Values estimated by a neural network for possibly hypothetical materials (not simulated directly):

With ML-r2SCAN+rVV10, we obtain for Se₀.₄₂Ge₀.₃Zn₀.₂₈ glass (remark: a learned potential made the glass) a formation energy per atom of -0.32 eV per atom.
Calculations on the (202̄5) surface plane of Dy₄V₃CO₁₄ in R3̄m, #166 with ML-r²SCAN (remark: 4f levels left out) yield an IP of 5.01 eV.
With ML-HSE06, we obtain for barium nickel titanium oxide (BaNi₃Ti₄O₁₂) in P4/mmm, #123 an ε_∞ of 5.50.
Calculations on AlAs0.25Sb0.75/In0.4375Al0.0625Ga0.5As0.875Sb0.125 on Ge(110) with ML-HSE06 with spin–orbit coupling (remark: this method failed a lab check) yield a ΔE_c (In₀.₄₃₇₅Al₀.₀₆₂₅Ga₀.₅As₀.₈₇₅Sb₀.₁₂₅ relative to AlAs₀.₂₅Sb₀.₇₅) of -0.04 eV.
With ML-r2SCAN+rVV10, we obtain for amorphous As45Sn38La17 oxide (remark: a learned potential made the glass) a formation energy per atom of -2.01 eV per atom.
With an ML model of a dielectric-dependent hybrid with spin–orbit coupling, we obtain for the AgTaO₃/LaAlₓSc₁₋ₓO₃ (x = 0.5) interface on a (001) NaTa₀.₂₅Nb₀.₇₅O₃ substrate (remark: this method failed a lab check) a ΔE_v (AgTaO₃ relative to LaAl₀.₅Sc₀.₅O₃) of 0.79 eV.
With ML-r²SCAN, we obtain for Y₀.₅₃Zr₀.₂₇Hf₀.₂O₁.₇₃ glass (remark: a learned potential made the glass) a static dielectric constant of 20.5.
Calculations on La₄AsTeSe₂ in P2/m, #10 with ML-r2SCAN+rVV10 yield a ΔE_f of -2.09 eV per atom.